Estimated by a model fitted to DFT

Crystal; Theory; Remark; Result
YPO4(100) (I4_1/amd) covered by NbSe2(0001) (P6_3/mmc); ML-predicted r²SCAN+rVV10; this method failed a lab check: work of separation; separation work 0.4 J/m2
GaN(110) (F-43m) covered by GaAs(110) (F-43m); ML-predicted r²SCAN+rVV10; -; separation work 1.3 J/m2
Cmce CoGe2(201) on P63/mmc MoS2(0001); ML-predicted r²SCAN+rVV10; this method failed a lab check: work of separation; separation work 0.7 J/m2
Y2SiO5(20-1) (C2/c) covered by RuSb2(110) (Pnnm); ML-predicted r²SCAN+rVV10; -; separation work 0.7 J/m2
Ca(001) bonded to B-terminated Ta2B(001); ML-predicted r²SCAN+rVV10; this method has passed no lab check, and failed one on pairs that react; ideal work of separation (W_sep) 2.3 J/m2
V3S(110) (I-42m) covered by Zr3AlN(010) (Cmcm); ML-predicted r²SCAN+rVV10; -; separation work 3.4 J/m2
AlAs(111)A (F-43m) covered by PtTe2(0001) (P-3m1); ML-predicted r²SCAN+rVV10; this method failed a lab check: work of separation; separation work 0.7 J/m2
Hf2S(0001) (P6_3/mmc) covered by TaNi3(001) (Pmmn); ML-predicted r²SCAN+rVV10; -; separation work 4.7 J/m2
MgI2(0001) (P-3m1) covered by BaCu2S2(100) (Pnma); ML-predicted r²SCAN+rVV10; -; separation work 0.4 J/m2
InSe(0001) (P6_3/mmc) covered by Ir3Si(101) (I4/mcm); ML-predicted r²SCAN+rVV10; this method failed a lab check: work of separation; separation work 1 J/m2
Ca2Ta2O7(110) (Fd-3m) covered by Bi2Ir2O7(110) (Fd-3m); ML-predicted r²SCAN+rVV10; this method failed a lab check: work of separation; separation work 3 J/m2
WN(10-12) (P-6m2) covered by TaRu(110) (P4/mmm); ML-predicted r²SCAN+rVV10; -; separation work 5 J/m2
PrCd(100) (Pm-3m) covered by La2BiO2(101) (I4/mmm); ML-predicted r²SCAN+rVV10; -; separation work 2 J/m2
AlGa3N4(010) (Cm) [wurtzite (11-20)] covered by MnTiO3(01-12) (R-3); ML-predicted r²SCAN+rVV10; -; separation work 2.6 J/m2
Ho(0001) (P6_3/mmc) covered by YPt2(111) (Fd-3m); ML-predicted r²SCAN+rVV10; -; separation work 3.8 J/m2
Ga(100) (Cmce) covered by Ta2Si(112) (I4/mcm); ML-predicted r²SCAN+rVV10; -; separation work 3.1 J/m2
Sr4P2O(101) (I4/mmm) covered by RbTbSe2(10-14) (R-3m); ML-predicted r²SCAN+rVV10; -; separation work 0.8 J/m2
Si(100) (Fd-3m) covered by PbTi3O7(001) (P2_1/m); ML-predicted r²SCAN+rVV10; -; separation work 1.8 J/m2
P-6m2 MoP(0001) on P-3m1 SrMg2As2(0001); ML-predicted r²SCAN+rVV10; this method failed a lab check: work of separation; separation work 2.1 J/m2
In(001) (I4/mmm) covered by NiSi(001) (Pnma); ML-predicted r²SCAN+rVV10; -; separation work 1.8 J/m2
VFeSb(110) (F-43m) covered by GeTe(100) (Fm-3m); ML-predicted r²SCAN+rVV10; -; separation work 1.7 J/m2
LuPO4(110) (I4_1/amd) covered by Hf3Al3C5(0001) (P6_3/mmc); ML-predicted r²SCAN+rVV10; this method failed a lab check: work of separation; separation work 1.8 J/m2
P213 CoSi(110) on Pnma SrTa2O6(001); ML-predicted r²SCAN+rVV10; this method failed a lab check: work of separation; separation work 1.1 J/m2
MgSb2O6(100) (P4_2/mnm) covered by BP(110) (F-43m); ML-predicted r²SCAN+rVV10; -; separation work 3.5 J/m2